Estimates for ideal, clean interfaces

Formula	Functional	Remark	Work of separation [J/m²]
hexagonal nickel antimonide (0001) grown on trigonal zirconium ditelluride (0001)	ML-predicted r2SCAN+rVV10	-	1.97
Fm-3m Au(111) on P21/c XeF3(10-1)	ML-predicted r2SCAN+rVV10	this method failed a lab check: work of separation	0.3
ruthenium(0001)/Ti-terminated 211 MAX-structured Ti₂AlN(0001) interface	ML-predicted r2SCAN+rVV10	this method has passed no lab check, and failed one on pairs that react	5.89
tetragonal pentaniobium trisilicide (101) grown on orthorhombic copper diselenide (010)	ML-predicted r2SCAN+rVV10	-	3.42
cubic scandium trialuminide (110) grown on body-centered cubic lithium(111)	ML-predicted r2SCAN+rVV10	-	1.78
monoclinic Pt₅Se₄(001) grown on hexagonal gallium(II) sulfide (0001)	ML-predicted r2SCAN+rVV10	this method failed a lab check: work of separation	0.34
lead(111)/X1 oxyorthosilicate-structured lanthanum oxyorthosilicate (−101) interface	ML-predicted r2SCAN+rVV10	this method failed a lab check: a work of adhesion's change between two substrates	0.48
P4/mmm Sr2Nb5O9(001) on Cmce CoGe2(110)	ML-predicted r2SCAN+rVV10	-	1.81
C2/m BaBiO3(10-1) on P-4m2 InGaAs2(001) [zincblende (100)]	ML-predicted r2SCAN+rVV10	-	1.33
cubic zinc sulfide (111)B grown on rhombohedral KErTe₂(0001)	ML-predicted r2SCAN+rVV10	-	0.6
cubic TiIr₃(110) grown on orthorhombic gadolinium scandate (110)	ML-predicted r2SCAN+rVV10	this method failed a lab check: work of separation	2.13
Pm-3n Mo3Si(110) on P-6m2 TaN(11-20)	ML-predicted r2SCAN+rVV10	-	4.5
Pm-3m RuAl(111) on Pm-3m LuPd(111)	ML-predicted r2SCAN+rVV10	-	4.13
cubic calcium(110) grown on monoclinic yttrium disilicate (110)	ML-predicted r2SCAN+rVV10	this method failed a lab check: work of separation	0.99
CrB-type tantalum monoboride (010) grown on hafnium oxide (010) [Pbca]	ML-predicted r2SCAN+rVV10	this method failed a lab check: work of separation	3.22
Fe2P-type palladium silicide (10-10) grown on cubic cobalt monosilicide (111)	ML-predicted r2SCAN+rVV10	-	3.82
rhombohedral strontium cyanamide (01-12) grown on orthorhombic Ba₂ZnAs₂(010)	ML-predicted r2SCAN+rVV10	-	0.5
cubic lead sulfide (110) grown on cubic pyrochlore calcium pyroniobate (110)	ML-predicted r2SCAN+rVV10	-	0.49
sodium(110)/scheelite-structured strontium molybdate (112) interface	ML-predicted r2SCAN+rVV10	this method failed a lab check: a work of adhesion's change between two substrates	0.66
cobalt(0001)/TiAl-terminated antiperovskite-structured Ti₃AlC(111) interface	ML-predicted r2SCAN+rVV10	this method has passed no lab check, and failed one on pairs that react	4.65
MgCu2-type YNi₂(100) grown on monoclinic bismuth vanadate (010)	ML-predicted r2SCAN+rVV10	this method failed a lab check: work of separation	2.25
matlockite-type barium hydride bromide (001) grown on cubic cadmium fluoride (111)	ML-predicted r2SCAN+rVV10	-	0.5
CaF2-type nickel disilicide (111) grown on rhombohedral RbHoO₂(10-11)	ML-predicted r2SCAN+rVV10	this method failed a lab check: work of separation	0.68
R-3c LaAlO3(10-14) on Cc Cu2SnS3(010)	ML-predicted r2SCAN+rVV10	-	1.18
R-3m KLuS2(10-14) on P212121 BaSiO3(001)	ML-predicted r2SCAN+rVV10	-	0.67
hexagonal samarium(0001) grown on tetragonal dimolybdenum nitride (001)	ML-predicted r2SCAN+rVV10	-	3.28
Pm-3n Nb3Au(110) on P63/mcm Mn5Ge3(10-10)	ML-predicted r2SCAN+rVV10	-	3.95
face-centered cubic lead(100) grown on tetragonal titanium aluminide (101)	ML-predicted r2SCAN+rVV10	-	1.75
rhombohedral bismuth triiodide (0001) grown on trigonal AgScSe₂(0001)	ML-predicted r2SCAN+rVV10	-	0.5
orthorhombic strontium zirconate (010) grown on tetragonal AlGaAs₂(100) [zincblende (110)]	ML-predicted r2SCAN+rVV10	-	1.27
tetragonal iron palladium (101) grown on hexagonal niobium disilicide (0001)	ML-predicted r2SCAN+rVV10	-	3.81
full-Heusler Co₂FeSi(100) grown on hexagonal Nb₄AlC₃(0001)	ML-predicted r2SCAN+rVV10	-	5.07